Surrogate-model predictions

P63/mmc Hf(10-11) on C2/c ZnSiO3(010) was studied in surrogate r2SCAN+rVV10 (remark: this method failed a lab check: work of separation), where its interfacial work of separation equals 2.47 J/m2. Ru-terminated RuSi(111) (caesium chloride structure) covered by Pd(001) was studied in surrogate r2SCAN+rVV10 (remark: this method has passed no lab check, and failed one on pairs that react), where its interfacial work of separation equals 3.62 J/m2. a film of tetragonal FeNi(101) on cubic RuAl(111) was studied in surrogate r2SCAN+rVV10, where its interfacial work of separation equals 4.24 J/m2. MoB(110) (α-MoB structure) covered by Tl(0001) was studied in surrogate r2SCAN+rVV10 (remark: this method has passed no lab check, and failed one on pairs that react), where its interfacial work of separation equals 1.58 J/m2. a film of trigonal SrMg2Bi2(0001) on rhombohedral MgPSe3(0001) was studied in surrogate r2SCAN+rVV10, where its interfacial work of separation equals 0.29 J/m2. a film of cubic SrHg(110) on hexagonal Pt2Si3(0001) was studied in surrogate r2SCAN+rVV10, where its interfacial work of separation equals 2.02 J/m2. Within surrogate r2SCAN+rVV10, a film of rutile RuO2(110) on cubic HfPdSn(110) (remark: this method failed a lab check: work of separation) is found to have an interfacial work of separation of 3.74 J/m2. Within surrogate r2SCAN+rVV10, a film of orthorhombic YGe(010) on zinc-blende ZnTe(110) (remark: this method failed a lab check: work of separation) is found to have an interfacial work of separation of 1.06 J/m2. Pnnm Pd2B(101) on Fm-3m HgF2(110) was studied in surrogate r2SCAN+rVV10 (remark: this method failed a lab check: work of separation), where its interfacial work of separation equals 1.13 J/m2. a film of orthorhombic TiSi(110) on CsCl-type TlCl(100) was studied in surrogate r2SCAN+rVV10 (remark: this method failed a lab check: work of separation), where its interfacial work of separation equals 0.77 J/m2. Within surrogate r2SCAN+rVV10, I4/m Ti5Se4(110) on R-3m NaScO2(10-14) (remark: this method failed a lab check: work of separation) is found to have an interfacial work of separation of 0.59 J/m2. a film of hexagonal Ta4AlC3(0001) on β′-TaRu(101) was studied in surrogate r2SCAN+rVV10, where its interfacial work of separation equals 4.84 J/m2. a film of L12 NbIr3(111) on tetragonal ZrAl3(001) was studied in surrogate r2SCAN+rVV10, where its interfacial work of separation equals 4.77 J/m2. P-3m1 MgBr2(0001) on R-3 ZnTiO3(0001) was studied in surrogate r2SCAN+rVV10, where its interfacial work of separation equals 0.33 J/m2. a film of hexagonal MoC(10-10) on cubic AcH2(111) was studied in surrogate r2SCAN+rVV10, where its interfacial work of separation equals 2.82 J/m2. Within surrogate r2SCAN+rVV10, a film of cubic ZrRh3(100) on cubic AlP(110) (remark: this method failed a lab check: work of separation) is found to have an interfacial work of separation of 3.88 J/m2. Within surrogate r2SCAN+rVV10, a film of orthorhombic BaH2(100) on cubic Ba2MgWO6(100) is found to have an interfacial work of separation of 1.85 J/m2. Within surrogate r2SCAN+rVV10, a film of hexagonal Hf(0001) on rhombohedral NaBiO3(0001) (remark: this method failed a lab check: work of separation) is found to have an interfacial work of separation of 8.6 J/m2. Within surrogate r2SCAN+rVV10, Pnma NdRhO3(100) on F-43m ScPtSb(110) is found to have an interfacial work of separation of 2.61 J/m2. Within surrogate r2SCAN+rVV10, Fm-3m Co2FeSi(110) on Fm-3m Al(110) is found to have an interfacial work of separation of 3.44 J/m2. Within surrogate r2SCAN+rVV10, a film of orthorhombic IrSi(011) on orthorhombic BaSiO3(001) (remark: this method failed a lab check: work of separation) is found to have an interfacial work of separation of 1.45 J/m2. Within surrogate r2SCAN+rVV10, a film of body-centered tetragonal In(110) on cubic Rb2Se(111) (remark: this method failed a lab check: work of separation) is found to have an interfacial work of separation of 0.47 J/m2. Within surrogate r2SCAN+rVV10, P6/mmm LaCu2(0001) on I-42d CdSnAs2(110) (remark: this method failed a lab check: work of separation) is found to have an interfacial work of separation of 1.73 J/m2. I4/mmm TiAl3(001) on R-3m KLaO2(0001) was studied in surrogate r2SCAN+rVV10 (remark: this method failed a lab check: work of separation), where its interfacial work of separation equals 0.56 J/m2. a film of cubic SrO(100) on cubic Rb2SnCl6(100) was studied in surrogate r2SCAN+rVV10, where its interfacial work of separation equals 0.24 J/m2. a film of tetragonal Ta5Ge3(110) on L12 ScRh3(100) was studied in surrogate r2SCAN+rVV10, where its interfacial work of separation equals 5.46 J/m2. a film of cubic Ir(100) on orthorhombic Ru5Si3(110) was studied in surrogate r2SCAN+rVV10, where its interfacial work of separation equals 5.39 J/m2. Within surrogate r2SCAN+rVV10, Fddd Ag2SeO4(001) on Pnma SrCO3(001) is found to have an interfacial work of separation of 0.7 J/m2. a film of hexagonal WS2(0001) on monoclinic As2S3(010) was studied in surrogate r2SCAN+rVV10, where its interfacial work of separation equals 0.26 J/m2. a film of A15 Nb3Au(100) on fcc Co(110) was studied in surrogate r2SCAN+rVV10, where its interfacial work of separation equals 4.28 J/m2. Within surrogate r2SCAN+rVV10, a film of L12 VRh3(111) on hexagonal Be(0001) is found to have an interfacial work of separation of 4.6 J/m2. Within surrogate r2SCAN+rVV10, a film of tetragonal SnO2(100) on tetragonal Sr2ZnN2(001) is found to have an interfacial work of separation of 1 J/m2.